# Output of a DFT surrogate for materials that may not exist (not first-principles results)

When a Si3SbTe(1 0 0) slab [P21/m, #11] is calculated with ML-RPBE, the RPBE adsorption energy of N is 0.53 eV. We ran ML-r2SCAN meta-GGA on a SnCa2AsS6O24(0001) slab [R3, #146] (from the bulk band edges) and found that its valence band maximum below the vacuum level is 7.97 eV. We ran ML-r2SCAN+rVV10 with HSE06 band edges on tetragonal BaTiO3(100) with a Hf(10-10) overlayer (remark: this method failed a lab check) and found that its Ec − EF at the interface is 0.08 eV. When OsIn2Ga [P42/mnm] is calculated with ML-r2SCAN meta-GGA, the K0 is 109 GPa. We ran ML-r2SCAN with HSE06 band edges on the Ti3Au/6H-SiC(000-1) interface (remark: this method failed a lab check) and found that its Ec − EF at the interface is 0.80 eV. When the cobalt palladium silicide Co7PdSi8 [P-1, #2] is calculated with ML-DFT (PBEsol), the ΔEf is -0.62 eV/atom. We ran ML-r2SCAN on a learned potential's paths on Ru migration by the vacancy mechanism in ScV3Ru4 [P4/mmm] (path: the easiest) and found that its barrier height for migration is 2.14 eV. We ran ML-HSE06 hybrid DFT on W4S9 [R3m] and found that its estimated electronic band gap is 1.64 eV. When the TaCo2Te2 bilayer is calculated with ML-r2SCAN+rVV10 (remark: this method failed a lab check), the separation energy per unit area is 0.378 J/m^2. We ran ML-HSE06 hybrid DFT on Ba12Sc3Nb3Al4Si3O12 [P-1] and found that its ion-clamped dielectric constant is 9.1. When the copper interstitial in CsOH·3H2O [P21/c, #14] (Δμ at the growth limit of lowest defect ΔHf) is calculated with ML-r2SCAN+rVV10 with HSE06 band edges (remark: further charges may be stable), the formation energy with the Fermi level at midgap is 1.44 eV. We ran ML-r2SCAN+rVV10 with HSE06 band edges on the Pb(111)/monolayer PbI2 junction (remark: this method failed a lab check) and found that its Ec − EF at the interface is -0.30 eV. We ran ML-r2SCAN+rVV10 on the Cd(10-10)/monolayer MoSSe (S side down) junction and found that its work of adhesion W_adh for rigid separation is 0.47 J/m^2. We ran ML-r2SCAN+U on Sc11W12MoO48 [P2/m] (at 300 K) and found that its lattice thermal conductivity without isotope scattering is 9.8 W m-1 K-1. We ran ML-r2SCAN meta-GGA on Zr6Ta3Nb3Te2 [P21/m] and found that its modulus of elasticity in shear is 40.0 GPa. We ran ML-r2SCAN+rVV10 with HSE06 band edges on P6/mmm LaZn5(0001) on R-3c TeO3(0001), fit 2 (remark: this method failed a lab check) and found that its Ec − EF at the interface is -0.44 eV. We ran ML-r2SCAN meta-GGA on the (01-15) surface plane of bismuth zinc oxide BiZnO3 [R3, #146] and found that its γ_surf is 0.58 J/m^2. When the In0.5Ga0.5As/In0.3125Al0.25Ga0.4375As0.75Sb0.25 heterojunction, coherently strained to (001)-oriented GaAs is calculated with ML-HSE06 with spin–orbit coupling (remark: this method failed a lab check), the conduction band lineup (In0.3125Al0.25Ga0.4375As0.75Sb0.25 measured from In0.5Ga0.5As) is 0.42 eV. When cubic CdSe(110) on a RbSmO2(10-14) substrate is calculated with ML-r2SCAN+rVV10 with HSE06 band edges (remark: 4f levels left out), the valence band lineup (CdSe measured from RbSmO2) is 0.41 eV. We ran ML-r2SCAN+rVV10 on the GePHO3 bilayer (remark: this method failed a lab check) and found that its separation energy per unit area is 0.261 J/m^2. We ran ML-r2SCAN meta-GGA on Nb4Te4SeS [P2, #3] and found that its modulus of elasticity in shear is 34.7 GPa. When the (110) surface of Ca4Ru [Ibam] is calculated with ML-r2SCAN meta-GGA, the γ_surf is 0.50 J/m^2. When Ce(111) on CaF2(111) (fluorite structure) is calculated with ML-r2SCAN+rVV10 with HSE06 band edges, the Ec − EF at the interface is 2.20 eV. When Sc2SeS2 [Immm, #71] is calculated with ML-r2SCAN meta-GGA, the electron band mass is 0.60 m_e. We ran ML-r2SCAN+rVV10 on a-Si39.2Al2.5O10.5N47.8 (remark: a learned potential made the glass) and found that its Young's modulus E is 231 GPa. When MnN2H4SO4 [Pccn, #56] is calculated with ML-r2SCAN meta-GGA, the ion-clamped dielectric constant is 2.76. We ran ML-r2SCAN meta-GGA on an intermetallic Pd4Ga3Al(10-11) slab [R3, #146] and found that its work function φ is 4.57 eV. We ran ML-r2SCAN with hybrid band edges on an a-Nd0.5Mg0.5O0.91N0.23/monolayer WS2 gate stack (remark: a learned potential made the glass; this method failed a lab check; 4f levels left out) and found that its conduction band lineup (Nd0.5Mg0.5O0.91N0.23 measured from WS2) is 2.39 eV. We ran ML-r2SCAN+rVV10 on La4SiAsSe2 [P2/m, #10] and found that its K0 is 69 GPa. When the hafnium niobium vanadium silicide Hf7Nb8VSi16 [P-1, #2] is calculated with ML-r2SCAN meta-GGA, the K0 is 177 GPa. When a neutral vacant cobalt site in intermetallic Th3CoCd3 [Fd-3m, #227] (Co-rich limit) is calculated with ML-r2SCAN meta-GGA, the ΔEf is 1.14 eV. When the TiOs/4H-SiC(000-1) interface is calculated with ML-r2SCAN with HSE06 band edges (remark: this method failed a lab check), the Ec − EF at the interface is 1.71 eV.